Rough figures, taken from calculations and perturbed at random.

Note that the approximate r²SCAN+rVV10 with HSE06 band edges electron barrier from the lower sheet into the upper for SnSb2Te4/PtTe2 bilayer is about -0.92 eV.
Going by approximate HSE06, the binding energy (positive if they attract) (F_O(+1) + H_i(-1) → F_O–H_i(0)) for F on O's site next to interstitial H in HfZrO4 (Pc, an ordered alloy) should be about 0.70 eV.
The binding energy (positive if they attract) (Si_Ga(+1) + Zn_Ga(-1) → Si_Ga–Zn_Ga(0)) for silicon replacing gallium adjacent to zinc replacing gallium in cubic gallium arsenide, according to approximate HSE06, is about 0.3 eV.
Our approximate r²SCAN (VASP, relaxed) estimate of the segregation energy from the bulk for B substituting for Si in plane 5 (site 4, 4 Si neighbors) at the a-Ti0.33Si0.67/Si interface, sample 4 is 0.09 eV.
Property: hole barrier; system: a film of Zr3Au on c-BN(001) (remark: this method failed its lab check); approximate r²SCAN with HSE06 band edges value: about 2.62 eV.
Applied to Ge on Al's site next to S on N's site in wurtzite AlN (P63mc), approximate HSE06 gives the transition level above valence band (-1/-2) as about 5.85 eV.
The migration barrier (along [0 0 1]) for Zn migration by the interstitial mechanism in Si2N2O (Cmc21, orthorhombic, charge +2), according to approximate r2SCAN, is about 0.83 eV.
If approximate PBE0 is used for boron replacing silicon adjacent to the oxygen interstitial in β-silicon nitride (remark: B_Si–O_i(+1) can rearrange into a lower defect; B_Si–O_i(0) can rearrange into a lower defect; B_Si–O_i can rearrange into a lower defect), the resulting transition level above valence band (+1/0) is 0.2 eV.
As for fluorine replacing oxygen adjacent to yttrium replacing germanium in alpha-quartz germanium dioxide (P3_121, no. 152) (remark: Y_Ge can rearrange into a lower defect), the binding energy (positive if they attract) (between neutral defects) with approximate HSE06 comes out at about 4.84 eV.
For Li as an interstitial at the interface of GaAs on Ge(110) (1.46×10¹⁴ per cm²), approximate HSE06 gives the segregation energy (from the interior of Ge) as -0.01 eV.
Approximate r²SCAN+rVV10 with HSE06 band edges | Cu2HgSiSe4(010) (Pmn2_1) on a BaZnOS(001) (Cmcm) substrate | valence offset (film less substrate) | -0.13 eV
With exchange and correlation described by approximate HSE06 + SOC, the electron barrier from the first layer into the second for Hg0.25Zn0.75Te/CdSe0.4375Te0.5625 on Hg0.25Zn0.75Te(001) is -0.7 eV.
